| Crystal | Space group | System | Method | Result |
|---|---|---|---|---|
| Cr9C7N2 | P-6m2, no. 187 | (10-11) facet | ML-RPBE | RPBE ΔE_ads(*H) -0.78 eV |
| Ho3Sc2Tl5InAu2 | R-3m, no. 166 | (10-17) facet | ML-RPBE | RPBE ΔE_ads(*O) -2.22 eV |
| MgHfAgAu | P-6m2, no. 187 | (11-24) facet | an ML model of the study of adsorption in HSE06 (starting from r2SCAN+rVV10's structures) | HSE06 adsorption energy of O -2.52 eV |
| Hf3Ru2Pt | P4/mmm | (103) surface | an ML model of the study of adsorption in HSE06+D4 (starting from r2SCAN's structures) | adsorption energy E_ads of OH calculated using HSE06 with the D4 dispersion correction -2.25 eV |
| Hf4AlN2 | C2/m, no. 12 | (31-1) facet | ML-RPBE | RPBE ΔE_ads(*H) -0.91 eV |
| CoNbTe3 | P21/m | (100) surface | ML-RPBE | RPBE ΔE_ads(*O) 1.45 eV |
| KBSiO4 | Pnma, no. 62 | (010) facet | ML-DFT-r2SCAN | ΔE_H2O* (r2SCAN) -0.89 eV |
| Ni2Mn2Nb5C9 | Immm | (001) surface | ML-RPBE | RPBE ΔE_ads(*H) 0.00 eV |
| LiSnFeCr2NbO8 | C2/m, no. 12 | (20-1) facet | ML-RPBE | RPBE adsorption energy of COOH -0.63 eV |
| Hf2Ru2N3 | C2/m, no. 12 | (203) facet | ML-DFT-r2SCAN | r2SCAN-calculated chlorine adsorption energy ΔE_Cl -2.06 eV |
| Hf3B4 | Immm, no. 71 | (103) facet | ML-DFT-r2SCAN | r2SCAN-calculated sulfur adsorption energy ΔE_S -3.42 eV |
| CoSn4 | I4/mmm, no. 139 | (001) facet | ML-RPBE | RPBE adsorption energy of OH 0.36 eV |